IIRC the ML-estimated energy of formation of CoClO is around -1.04 eV per atom.
IIRC the ML-estimated band gap of BiRuO3 [C2/c] is around 0.29 eV.
IIRC the ML-estimated band gap of V2Co3Si2O12 is around 2.08 eV.
IIRC the ML-estimated band gap of RhRbI4O12 is around 2.01 eV.
IIRC the ML-estimated a lattice parameter of Sr6Ho2Ti4O17 (P63/mmc) is around 5.01 Å.
IIRC the ML-estimated volume per atom of PtAg2S2 is around 18.84 Å³.
IIRC the ML-estimated band gap of Cu2SiNiS4 is around 0.00 eV.
IIRC the ML-estimated thermal conductivity of Cs3Hg2Br7 (space group I4/mmm) is around 1.17 W/(m K).